Surrogate-model predictions

Crystal, Case, Theory, Remark, Result
m-HfO2, nearest-neighbor pair of interstitial hydrogen and hafnium at an oxygen site, ML-predicted HSE06, shallow levels aren't counted, transition level for -2/-3 relative to the VBM 5.52 eV
hexagonal La2O3, Se at a site normally held by O paired with Sr at a site normally held by La at nearest-neighbour distance, ML-estimated HSE06, shallow levels aren't counted, +1/-1 thermodynamic level (from VBM) 1.92 eV